Surrogate-model predictions

Within ML-predicted r2SCAN, Ca on interstitial sites, q = +2 in BN in F-43m (zinc-blende) is found to have a long-range migration barrier of 2.07 eV.